Mg3Pt4Sb in P4/mmm by ML-r2SCAN+rVV10 => ΔH_f -0.70 eV/atom
Ge0.69Sc0.31O1.84 glass by ML-DFT-r2SCAN (remark: a learned potential made the glass) => formation energy per atom (ΔE_f) -2.50 eV/atom
ZnTe0.6875S0.3125/Ga0.4375Al0.5625As heterojunction (substrate: GaAs(001)) by ML-HSE06 + spin-orbit coupling (remark: this method failed a lab check) => conduction band discontinuity ΔE_c (positive if higher in Al0.5625Ga0.4375As) 0.01 eV
Ca0.5In0.3Na0.2O1.05 glass by ML-DFT-r2SCAN (remark: a learned potential made the glass) => static dielectric constant ε_0 13.1
InAs channel with a Ga0.8Sr0.2O1.4 dielectric by ML-r2SCAN with hybrid band edges (remark: a learned potential made the glass; this method failed a lab check) => conduction band discontinuity ΔE_c (positive if higher in Ga0.8Sr0.2O1.4) 1.75 eV
Cmcm TaB(010) on Fm-3m BaO(100) by ML-r2SCAN+rVV10 with HSE06 band edges (remark: this method failed a lab check) => n-type SBH -0.06 eV
Ca14Bi3As7Au9 in Cm by ML-DFT-r2SCAN (remark: without LO-TO splitting) => highest Γ-point phonon frequency 225 cm⁻¹
(101) ThTiN2 surface in Pmmn by ML-BEEF-vdW, on RPBE's structures => E_ads of CO (BEEF-vdW) -2.26 eV
TlSe2S3 in R-3m, As on S's site by ML-r2SCAN with HSE06 band edges (remark: further charges may be stable) => charge-state transition level (0/-) referenced to the VBM 0.79 eV
tetragonal Ba2ZnN2(110) grown on orthorhombic YAlO3(001) by ML-r2SCAN+rVV10 with HSE06 band edges => valence band discontinuity ΔE_v (positive if higher in Ba2ZnN2) 2.53 eV
β-Ga1.25Al0.75O3/β-Ga0.75Al1.25O3 heterojunction (substrate: β-Al1.25Ga0.75O3(010)) by an ML model of a dielectric-dependent hybrid + spin-orbit coupling (remark: this method failed a lab check) => valence band discontinuity ΔE_v (positive if higher in β-Al0.75Ga1.25O3) 0.09 eV
TlCrCl3 in R-3m by ML-r2SCAN+U+rVV10 and HSE06 => electronic part of the relative permittivity (ε_el) 3.74
Zr(VO)2(PO4)2·4H2O in I4/m, at 300 K by ML-r2SCAN+U => lattice thermal conductivity κ_l in the absence of isotopic disorder 3.7 W m⁻¹ K⁻¹
ZrSr on amorphous Al2O3 by ML-DFT-r2SCAN (remark: a learned potential made the glass) => ideal work of separation with unrelaxed surfaces 2.52 J/m^2
Mn3Hg3O4F8 in P-43m by ML-r2SCAN+U => elastic shear modulus 26.7 GPa
LuTaO4 in I41cd by ML-DFT-HSE06 => electronic part of the relative permittivity (ε_el) 4.15
Ge0.41S0.41Ga0.1Te0.08 glass by an ML model of a learned potential => density (d) 3.97 g/cm³
Y3CdCrS7 in P63 by ML-DFT-HSE06 => electronic part of the relative permittivity (ε_el) 6.81
BaO(001) covered by Ag(111) by ML-r2SCAN+rVV10 (remark: this method failed a lab check) => work of separation W_sep 0.65 J/m^2
amorphous Si79Zr21 oxynitride with 7% N by ML-r2SCAN+rVV10 (remark: a learned potential made the glass) => Young's modulus 77 GPa
Bi4MgS7 in C2/m by ML-DFT-r2SCAN => elastic shear modulus 20.4 GPa
(112) Co8Ni23In surface in P4/mmm by ML-DFT-r2SCAN => workfunction 4.89 eV
Ag5GaGe9O24 in Cm by ML-DFT-HSE06 => ΔH_f -1.27 eV/atom
Ti0.66Si0.34Ox glass by ML-r2SCAN with HSE06's shift (remark: a learned potential made the glass; this method failed a lab check) => predicted optical band gap E_g from the Tauc plot 4.30 eV
Ta0.65Sc0.35O2.15 glass by ML-r2SCAN with HSE06's shift (remark: a learned potential made the glass; this method failed a lab check) => predicted optical band gap E_g from the Tauc plot 4.80 eV
antifluorite Na2Te(110) grown on cubic PrN(100) by ML-r2SCAN+rVV10 with HSE06 band edges (remark: 4f levels left out) => valence band discontinuity ΔE_v (positive if higher in Na2Te) -1.01 eV
orthorhombic LaScO3(100) grown on cubic Ag2O(110) by ML-r2SCAN+rVV10 with HSE06 band edges => valence band discontinuity ΔE_v (positive if higher in LaScO3) -1.12 eV
TlHgICl2 in P21/m by ML-r2SCAN+rVV10 => effective mass of holes 1.48 m0
(110) TiNbSi surface in I4/mmm by ML-DFT-PBEsol => surface formation energy 2.24 J/m^2
Sn3WO6 in C2/c, H in an interstitial position (H(i)) by an ML model of the study of a defect (r2SCAN+rVV10, against HSE06's band edges) (remark: further charges may be stable) => E_f(defect) at E_F = (E_V + E_C)/2 for the most favorable chemical potentials 0.76 eV
PrNi3B2 in P6/mmm by ML-DFT-r2SCAN => bulk resistivity at room temperature 35.6 uOhm cm
S0.67Ge0.22As0.11 glass by ML-r2SCAN+D3 (remark: a learned potential made the glass) => predicted bandgap without tail states 2.40 eV